# Surrogate-model predictions for possibly hypothetical materials (not calculations)

ML-r2SCAN+U gives ferric antimonate in Cmmm a vibrational Helmholtz energy A<sub>vib</sub> at 50 K of 73 meV per atom.
ML-r²SCAN gives Pr<sub>5</sub>Nb<sub>2</sub>Ni<sub>6</sub> in R-3m a lowest principal unscreened plasma frequency of 2.2 eV.
ML-r²SCAN gives lithium metaborate in P-4m2 an infrared intensity I<sub>IR</sub> of the strongest IR-active phonon of 1482 km/mol.
ML-r²SCAN gives Sr<sub>2</sub>LaAlSe<sub>5</sub> in Cmc2<sub>1</sub> a V/N of 29 A^3/atom.